Predictions of a model fitted to DFT (not simulated directly).

YAgW2O8 (space group #12)
functional: ML-r²SCAN
hole effective mass: 4.1 m_e

Ti7Ca2S16 (space group #148)
functional: ML-r²SCAN
hole effective mass: 0.73 m_e

perite BiPbO2Cl
functional: ML-r²SCAN
hole effective mass: 1.83 m_e

AlHTe (space group #121)
functional: ML-r2SCAN+rVV10
hole effective mass: 0.82 m_e

colquiriite-type CoCaLiF6
functional: ML-r²SCAN
hole effective mass: 38 m_e

MnSb2Se2S2 (space group Pnma)
functional: ML-r²SCAN
hole effective mass: 1.36 m_e

Mg3Y2Si2Se10 (space group #163)
functional: ML-r2SCAN+rVV10
hole effective mass: 1.84 m_e

C20H28NiS6 (space group P-1)
functional: ML-r2SCAN+rVV10
hole effective mass: 5.8 m_e

UPaRb2Se6 (space group #225)
functional: ML-r2SCAN+rVV10
hole effective mass: 0.49 m_e

CuTm2B4P4O20 (space group #14)
functional: ML-r²SCAN
hole effective mass: 20.1 m_e

SrI2·6H2O (space group #150)
functional: ML-r2SCAN+rVV10
hole effective mass: 1.80 m_e

Nb3HgNCl4Br2 (space group #2)
functional: ML-r2SCAN+rVV10
hole effective mass: 2.40 m_e